Values estimated by a neural network for real and hypothetical materials (not calculations):

Task: estimate the ML-r2SCAN+rVV10 with HSE06 band edges result for the Bi(0001)/scheelite-type CaWO<sub>4</sub>(112) interface.
Answer: electron barrier 1.25 eV

Q: What does ML-HSE06+D3 give for AgCuHgSiSe4 (space group I-4)?
A: The estimated band gap is 0.92 eV.

Task: estimate the ML-r2SCAN+rVV10 result for F4 Sb1 (space group C2/m).
Answer: estimated band gap 3.84 eV

Q: What does ML-r²SCAN give for B1 Hf3 In1 (space group Pm-3m)?
A: The phonon-limited resistivity at 300 K is 44.4 μΩ cm.